Surrogate-model predictions

With ML-r2SCAN+rVV10, we obtain for P3221 SiO2(10-10) on R-3c IrF3(01-12) a work per unit area to separate the interface into two free surfaces of 3.5 J/m2.
With ML-r2SCAN+rVV10, we obtain for B1 NaI(100) on rhombohedral Ga3PO7(11-20) a work per unit area to separate the interface into two free surfaces of 1.1 J/m2.
With ML-r2SCAN+rVV10, we obtain for hexagonal NbN(10-11) on cubic AgBr(110) (remark: this method failed a lab check: work of separation) a work per unit area to separate the interface into two free surfaces of 2.3 J/m2.
With ML-r2SCAN+rVV10, we obtain for cubic ZrRh3(110) on tetragonal PbTiO3(100) (remark: this method failed a lab check: work of separation) a work per unit area to separate the interface into two free surfaces of 2.3 J/m2.
Calculations on P63/mmc MoS2(0001) on Fm-3m Be2C(111) with ML-r2SCAN+rVV10 yield a work per unit area to separate the interface into two free surfaces of 1 J/m2.
With ML-r2SCAN+rVV10, we obtain for orthorhombic SrHfO3(001) on rhombohedral RbTmO2(0001) a work per unit area to separate the interface into two free surfaces of 0.3 J/m2.
With ML-r2SCAN+rVV10, we obtain for monoclinic Pt3Si(10-1) on orthorhombic Nb2B3(010) a work per unit area to separate the interface into two free surfaces of 4.5 J/m2.
With ML-r2SCAN+rVV10, we obtain for CsCl-type ThTe(111) on cubic ZrIr3(100) a work per unit area to separate the interface into two free surfaces of 4.1 J/m2.
With ML-r2SCAN+rVV10, we obtain for cubic ScPt3(100) on rhombohedral Ni3Se2(10-11) a work per unit area to separate the interface into two free surfaces of 2.2 J/m2.
Calculations on orthorhombic Ru4Si3(001) on trigonal SrZn2P2(0001) with ML-r2SCAN+rVV10 (remark: this method failed a lab check: work of separation) yield a work per unit area to separate the interface into two free surfaces of 1.9 J/m2.
With ML-r2SCAN+rVV10, we obtain for rhombohedral GaBO3(10-14) on cubic RbCl(100) a work per unit area to separate the interface into two free surfaces of 0.4 J/m2.
Calculations on Pm-3m CsPbBr3(100) on P4/nmm BaHfN2(001) with ML-r2SCAN+rVV10 yield a work per unit area to separate the interface into two free surfaces of 0.8 J/m2.
Calculations on cubic YMg(110) on hexagonal AuSn(10-11) with ML-r2SCAN+rVV10 yield a work per unit area to separate the interface into two free surfaces of 2.4 J/m2.
Calculations on cubic VN(100) on palmierite-type Ba3V2O8(0001) with ML-r2SCAN+rVV10 (remark: this method failed a lab check: work of separation) yield a work per unit area to separate the interface into two free surfaces of 0.4 J/m2.
Calculations on Cmcm TaB(010) on Pmc21 AlGaN2(010) [wurtzite (10-10)] with ML-r2SCAN+rVV10 (remark: this method failed a lab check: work of separation) yield a work per unit area to separate the interface into two free surfaces of 3.5 J/m2.
Calculations on rhombohedral trifluoride-structured AlF3(10−10) with a W(110) overlayer with ML-r2SCAN+rVV10 (remark: this method failed a lab check: a work of adhesion's change between two substrates) yield a reversible work per unit area to separate the interface into two free surfaces of 0.9 J/m2.
With ML-r2SCAN+rVV10, we obtain for tetragonal CuAl2(110) on cubic TiIr3(111) a work per unit area to separate the interface into two free surfaces of 4.8 J/m2.
With ML-r2SCAN+rVV10, we obtain for WC-type MoP(0001) on fluorite-type DyH2(111) a work per unit area to separate the interface into two free surfaces of 2.9 J/m2.
Calculations on C15 LuIr2(110) on hexagonal BaAg5(11-21) with ML-r2SCAN+rVV10 yield a work per unit area to separate the interface into two free surfaces of 2.7 J/m2.
With ML-r2SCAN+rVV10, we obtain for β-PbF2(111) on cubic CuCl(100) a work per unit area to separate the interface into two free surfaces of 0.5 J/m2.
With ML-r2SCAN+rVV10, we obtain for cubic MgAu(110) on L10 NbIr(101) a work per unit area to separate the interface into two free surfaces of 2.9 J/m2.
With ML-r2SCAN+rVV10, we obtain for cubic Ir(111) on hexagonal ScTe(10-10) a work per unit area to separate the interface into two free surfaces of 2.1 J/m2.
Calculations on cubic LiI(111) on monoclinic In2Ge2O7(010) with ML-r2SCAN+rVV10 yield a work per unit area to separate the interface into two free surfaces of 1.2 J/m2.
Calculations on hexagonal HfB2(10-11) on orthorhombic TlF3(010) with ML-r2SCAN+rVV10 (remark: this method failed a lab check: work of separation) yield a work per unit area to separate the interface into two free surfaces of 4.1 J/m2.